compound  space group  case  theory  remark  result
NaRh(SO4)2  No. 12  -  ML-r2SCAN meta-GGA  -  formation energy -1.46 eV/atom
LiFe3GeSi3C8  R-3m  -  ML-r2SCAN meta-GGA  -  shear modulus 116 GPa
BiLa on amorphous ZrO2  -  -  ML-r2SCAN meta-GGA  a learned potential made the glass; this method failed a lab check  effective work function 3.55 eV
Zn8Pd  No. 139  (301) surface plane  ML-r2SCAN meta-GGA  -  work function 4.54 eV
Ca (110)/CaS (100)  -  -  ML-r²SCAN+rVV10 with HSE06 band edges  this method failed a lab check  electron barrier 0.18 eV
LuGaB4  No. 65  -  ML-r2SCAN meta-GGA  -  bulk modulus 181 GPa
amorphous SiO2–HfO2 dielectric stack incorporating a layer of Ta–Sc–O with cation fractions of 75% Ta and 25% Sc  -  -  ML-r2SCAN meta-GGA  a learned potential made the glass; this method failed a lab check; the HfO2 is largely crystalline  threshold shift -0.119 V
a-Ta22.9Hf5.3Nb1.2O70.7  -  -  ML-r²SCAN+rVV10  a learned potential made the glass  density 7.68 g/cm³
a-ITZO (In:Zn:Sn = 49:39:12)  -  -  ML-r²SCAN+rVV10  a learned potential made the glass  density 6.47 g/cm³
MgTa2O6  Pmn21  -  ML-r2SCAN meta-GGA  -  bulk modulus 156 GPa
CoMnF6  No. 166  -  ML-HSE06 hybrid DFT  -  electronic permittivity 2.84
Zr2MnAg  No. 123  -  ML-r2SCAN meta-GGA  -  phonon-limited resistivity at 300 K 34.1 μΩ cm
LiUI4Br2  No. 60  -  ML-r²SCAN+rVV10  -  hole mass 2.66 m_e
Y3Zn3Si2  No. 63  (111) surface plane  ML-r2SCAN meta-GGA  -  surface energy 1.30 J/m2
KxAg1−xNbO3 (x = 0.5)–SrSnxTi1−xO3 (x = 0.5) heterointerface on PrScO3(001)  -  -  an ML model of a dielectric-dependent hybrid + SOC  this method failed a lab check  hole barrier from the first layer into the second 0.64 eV
Si2CN4 (100) covered by Li2O (111)  -  -  ML-r²SCAN+rVV10  this method failed a lab check  work of separation 1.31 J/m²